Predictions of a model fitted to DFT for known or invented materials (not first-principles results)

Calculations on 1L-HfS<sub>2</sub>/Cr(110) with ML-r2SCAN+rVV10 with HSE06 band edges (remark: this method failed a lab check) yield an electron barrier of 0.49 eV.
Calculations on 1L-Bi<sub>2</sub>Se<sub>3</sub>/Ti<sub>3</sub>C<sub>2</sub>Cl<sub>2</sub> with ML-r2SCAN+rVV10 with HSE06 band edges (remark: this method failed a lab check) yield an electron barrier of -0.62 eV.
Calculations on 1L-WSSe (Se side down)/In(101) with ML-r2SCAN+rVV10 with HSE06 band edges (remark: this method failed a lab check) yield an electron barrier of 0.70 eV.
Calculations on 1L-SnO/Mg(0001) with ML-r2SCAN+rVV10 with HSE06 band edges (remark: this method failed a lab check) yield an electron barrier of 1.48 eV.
With ML-r2SCAN+rVV10 with HSE06 band edges, we obtain for 1L-phosphorene/TiS<sub>2</sub> (remark: this method failed a lab check) an electron barrier of 1.31 eV.
With ML-r2SCAN+rVV10 with HSE06 band edges, we obtain for 1L-PtTe<sub>2</sub>/HfN(100) (remark: this method failed a lab check) an electron barrier of 0.69 eV.
Calculations on monolayer α-In2Se3 (tetrahedral In down) on Y(10-10) with ML-r2SCAN+rVV10 with HSE06 band edges (remark: this method failed a lab check) yield an electron barrier of 0.38 eV.
With ML-r2SCAN+rVV10 with HSE06 band edges, we obtain for 1L-Bi<sub>2</sub>Te<sub>3</sub>/Ru(0001) (remark: this method failed a lab check) an electron barrier of -0.72 eV.
Calculations on 1L-TiS<sub>3</sub>/WSi<sub>2</sub>(110) with ML-r2SCAN+rVV10 with HSE06 band edges (remark: this method failed a lab check) yield an electron barrier of 0.14 eV.
With ML-r2SCAN+rVV10 with HSE06 band edges, we obtain for 1L-WS<sub>2</sub>/Ag(111) (remark: this method failed a lab check) an electron barrier of 0.42 eV.
With ML-r2SCAN+rVV10 with HSE06 band edges, we obtain for monolayer α-In2Se3 (octahedral In down) on HfTe2 (remark: this method failed a lab check) an electron barrier of -0.16 eV.
With ML-r2SCAN+rVV10 with HSE06 band edges, we obtain for 1L-SnS<sub>2</sub>/Re(0001) (remark: this method failed a lab check) an electron barrier of 0.83 eV.